Machine-learning estimates, not calculations

- I4/mcm Hf2Si(001) on Fm-3m AgBr(100): ML-predicted r2SCAN+rVV10 (remark: this method failed a lab check: work of separation) work of separation 2.3 J/m²
- hexagonal C(0001) on CaGeN2(110): ML-predicted r2SCAN+rVV10 (remark: this method failed a lab check: work of separation) work of separation 0.4 J/m²
- MnPd(110) on IrGe(001): ML-predicted r2SCAN+rVV10 work of separation 2.9 J/m²
- interface between Be(0001) and monoclinic tungsten trioxide-structured WO3(001): ML-predicted r2SCAN+rVV10 (remark: this method failed a lab check: a work of adhesion's change between two substrates) work of separation 1.5 J/m²
- Pb(100) on InN(10-10): ML-predicted r2SCAN+rVV10 (remark: this method failed a lab check: work of separation) work of separation 1.2 J/m²
- SrSnO3(101) on ThOS(001): ML-predicted r2SCAN+rVV10 work of separation 1 J/m²
- SnSe(100) [Pnma] on BaTe3(100): ML-predicted r2SCAN+rVV10 work of separation 0.3 J/m²
- Mn2Au(103) on Pt(111): ML-predicted r2SCAN+rVV10 work of separation 4.1 J/m²